Machine-learning estimates for materials that may not exist (not calculations).

At the ML-r2SCAN level, KOH (Cmc2_1) (remark: without LO-TO splitting) shows a highest phonon wavenumber at q = 0 (without LO–TO splitting) of 3698 1/cm.
According to ML-r2SCAN, La3CuO5 (P31) (remark: without LO-TO splitting) has a highest phonon wavenumber at q = 0 (without LO–TO splitting) of 604 1/cm.
According to ML-r2SCAN, RbSr2TiO4F (I4/mcm) (remark: without LO-TO splitting) has a highest phonon wavenumber at q = 0 (without LO–TO splitting) of 792 1/cm.
At the ML-r2SCAN level, Ba3La2Lu4Se12 (Cm) (remark: without LO-TO splitting) shows a highest phonon wavenumber at q = 0 (without LO–TO splitting) of 203 1/cm.
According to ML-r2SCAN+rVV10, ordered Mg0.5Cd0.5PS3 (C2) (remark: without LO-TO splitting) has a highest phonon wavenumber at q = 0 (without LO–TO splitting) of 577 1/cm.
According to ML-r2SCAN, LuFeO3 (P63/mmc) (remark: without LO-TO splitting) has a highest phonon wavenumber at q = 0 (without LO–TO splitting) of 713 1/cm.
At the ML-r2SCAN level, Sr2TmTaO6 (P21/c) (remark: without LO-TO splitting) shows a highest phonon wavenumber at q = 0 (without LO–TO splitting) of 815 1/cm.
At the ML-r2SCAN level, Sb2Te2O5(TeO3)2 (P2_1/c) (remark: without LO-TO splitting) shows a highest phonon wavenumber at q = 0 (without LO–TO splitting) of 804 1/cm.
At the ML-r2SCAN+rVV10 level, TiTe2 (R-3m) (remark: without LO-TO splitting) shows a highest phonon wavenumber at q = 0 (without LO–TO splitting) of 269 1/cm.
At the ML-PBEsol+U level, Ca2AuRh3O8 (Cm) (remark: without LO-TO splitting) shows a highest phonon wavenumber at q = 0 (without LO–TO splitting) of 620 1/cm.
According to ML-r2SCAN, Sr3YRhO6 (R-3c) (remark: without LO-TO splitting) has a highest phonon wavenumber at q = 0 (without LO–TO splitting) of 579 1/cm.
According to ML-r2SCAN, Ca3AcNi7Bi2P6 (I4/mmm) (remark: without LO-TO splitting) has a highest phonon wavenumber at q = 0 (without LO–TO splitting) of 389 1/cm.
According to ML-r2SCAN+U, Ba2CaFe2NiF14 (C2) (remark: without LO-TO splitting) has a highest phonon wavenumber at q = 0 (without LO–TO splitting) of 568 1/cm.
According to ML-r2SCAN, MgPtAs (P4/nmm) (remark: without LO-TO splitting) has a highest phonon wavenumber at q = 0 (without LO–TO splitting) of 272 1/cm.
At the ML-r2SCAN level, CaHg5Ta2O2N6 (Pmm2) (remark: without LO-TO splitting) shows a highest phonon wavenumber at q = 0 (without LO–TO splitting) of 954 1/cm.
At the ML-r2SCAN+rVV10 level, C2H5KN3O3AsS2 (P-1) (remark: without LO-TO splitting) shows a highest phonon wavenumber at q = 0 (without LO–TO splitting) of 3692 1/cm.
According to ML-r2SCAN+U, BaNi2Sn2O7 (I4/mmm) (remark: without LO-TO splitting) has a highest phonon wavenumber at q = 0 (without LO–TO splitting) of 716 1/cm.
At the ML-r2SCAN level, Pt2GaBeO8 (Immm) (remark: without LO-TO splitting) shows a highest phonon wavenumber at q = 0 (without LO–TO splitting) of 795 1/cm.
At the ML-r2SCAN+rVV10 level, Mg2CdZnSe4 (I-42m) (remark: without LO-TO splitting) shows a highest phonon wavenumber at q = 0 (without LO–TO splitting) of 294 1/cm.
According to ML-r2SCAN, CaMg(PO4)Br (C2/c) (remark: without LO-TO splitting) has a highest phonon wavenumber at q = 0 (without LO–TO splitting) of 1084 1/cm.
According to ML-r2SCAN+U, BaLaRuO6 (P-31c) (remark: without LO-TO splitting) has a highest phonon wavenumber at q = 0 (without LO–TO splitting) of 691 1/cm.
At the ML-r2SCAN level, Zr2IrPt (Amm2) (remark: without LO-TO splitting) shows a highest phonon wavenumber at q = 0 (without LO–TO splitting) of 199 1/cm.
At the ML-r2SCAN level, eta-Nb4Ni2C (remark: without LO-TO splitting) shows a highest phonon wavenumber at q = 0 (without LO–TO splitting) of 648 1/cm.
At the ML-r2SCAN level, Ba2Mg3In2B4Se18 (C2/m) (remark: without LO-TO splitting) shows a highest phonon wavenumber at q = 0 (without LO–TO splitting) of 714 1/cm.
At the ML-r2SCAN+rVV10 level, Fr3Gd3Zn3Si2Se3S9 (C2/c) (remark: without LO-TO splitting) shows a highest phonon wavenumber at q = 0 (without LO–TO splitting) of 558 1/cm.
According to ML-r2SCAN, K3Al2GaF12 (P4/mmm) (remark: without LO-TO splitting) has a highest phonon wavenumber at q = 0 (without LO–TO splitting) of 721 1/cm.
According to ML-r2SCAN+U, Rb4SrPu3O12 (Im-3m) (remark: without LO-TO splitting) has a highest phonon wavenumber at q = 0 (without LO–TO splitting) of 706 1/cm.
According to ML-r2SCAN+rVV10, RuOsTe4 (P2_12_12) (remark: without LO-TO splitting) has a highest phonon wavenumber at q = 0 (without LO–TO splitting) of 248 1/cm.
According to ML-r2SCAN, K2PdH4 (P4_2/mnm) (remark: without LO-TO splitting) has a highest phonon wavenumber at q = 0 (without LO–TO splitting) of 1905 1/cm.
At the ML-r2SCAN level, ordered Sr0.5Ca0.5ZrO3 (P-1) (remark: without LO-TO splitting) shows a highest phonon wavenumber at q = 0 (without LO–TO splitting) of 732 1/cm.
According to ML-HSE06+D3, YBe2IrS2O3 (Fmm2) (remark: without LO-TO splitting) has a highest phonon wavenumber at q = 0 (without LO–TO splitting) of 929 1/cm.
According to ML-r2SCAN, Cs2Pr3Hf3Al3W3O26 (Cm) (remark: without LO-TO splitting) has a highest phonon wavenumber at q = 0 (without LO–TO splitting) of 938 1/cm.